These notes report only estimates from a machine-learned model of what the named methods would give, not calculations or measurements. Some random noise has been added.

We consider interstitial W bound to a dopant-vacancy complex of composition P4V in Si (Fd-3m) (remark: all defects neutral), for which the surrogate HSE06 stepwise interstitial binding energy is 1.9 eV.
Property: segregation energy (negative when the best interface site is more stable than a site inside the semiconductor); system: the Zr_i defect in the interfacial region of IrSn2 (relaxed from COD 9009019)/Ge(110) (remark: an idealized interface); surrogate r2SCAN value: -2.5 eV.
What does surrogate r2SCAN give for the relaxed separation work (lower of the values for leaving the impurity on the film or on the substrate) of Ir(001) on β-gallia-type Ga2O3(100) with N at a dose of 1.4e14 cm^-2 where the two meet (remark: not checked against measurements)? about 0.5 J/m².
According to surrogate HSE06, the pair binding energy (neutral charge states, negative if unbound) for one Zr atom in place of a host Si atom adjacent to the Hf interstitial in Si equals 1.5 eV.
The predicted relaxed work of separation for an interface holding S at 0.56 monolayer coverage between NiAl(110) and N-ended ε-Fe2N-type Ta2N(-12-11) (remark: not checked against measurements), using surrogate r2SCAN, is 1.2 J/m2.
Going by surrogate HSE06, the binding energy (drop in energy from two distant neutral defects to one neutral pair) for the 1NN complex of W occupying one Si site with the Bi_Si substitutional defect in SiGe, ordered as zinc blende (the real alloy is random) should be about 1.38 eV.
Within surrogate r2SCAN, the relaxed separation work for the Au(111)/B-ended ReB2(0001) (rhenium diboride structure) boundary decorated with S at a coverage of 0.86 ML (remark: not checked against measurements) comes to 0.20 J/m2.
